Values estimated by a neural network for materials that may not exist

According to ML-r²SCAN+rVV10, NaCu3S2 (P-3m1) (for T = 300 K) has a c-axis phonon thermal conductivity kph of 0.89 W m⁻¹ K⁻¹.